Machine-learning estimates, not calculations

Compound & Space group & Case & Method & Result \\
\hline
wurtzite GaN & - & F in an interstitial position adjacent to Na in an interstitial position & ML-estimated hybrid DFT (HSE06) & binding energy (positive if they attract) (F_i(0) + Na_i(+1) → F_i–Na_i(+1)) 0.47 eV \\
monoclinic HfZrO₄ & Pc & Be substituting for Zr adjacent to Si substituting for Hf, atomically ordered alloy & ML-hybrid DFT (HSE06) & binding energy (positive if they attract) (Be_Zr(0) + Si_Hf(0) → Be_Zr–Si_Hf(0)) 1.16 eV \\
diamond-cubic Ge & Fd-3m & Te on Ge's site next to interstitial O & ML-predicted hybrid DFT (HSE06) & binding energy (positive if they attract) (Fermi level at the conduction band's bottom) 0.11 eV \\
2H-WSe₂ & P6₃/mmc & Cr in an interstitial position adjacent to H in an interstitial position & surrogate hybrid DFT (HSE06) & binding energy (positive if they attract) (Cr_i(+1) + H_i(0) → Cr_i–H_i(+1)) 0.72 eV \\
cubic Cu₂O & Pn3̄m & Na substituting for Cu adjacent to Fe in an interstitial position & ML-predicted hybrid DFT (HSE06) & binding energy (positive if they attract) (Fermi level at the valence band's top) 0.3 eV \\
tetragonal SrTiO3 & I4/mcm & Ge on Sr's site next to In on Ti's site & ML-predicted hybrid DFT (HSE06) & binding energy (positive if they attract) (Ge_Sr(0) + In_Ti(-1) → Ge_Sr–In_Ti(-1)) 0.05 eV \\
zinc-blende GaAs & F-43m & Zn on Ga's site next to interstitial Co & ML-predicted hybrid DFT (HSE06) & binding energy (positive if they attract) (Fermi level at mid-gap) 0.45 eV \\
h-BN & P63/mmc & Al on B's site next to In on B's site & ML-estimated hybrid DFT (HSE06) & binding energy (positive if they attract) (Al_B(0) + In_B(-1) → Al_B–In_B(-1)) 0.52 eV \\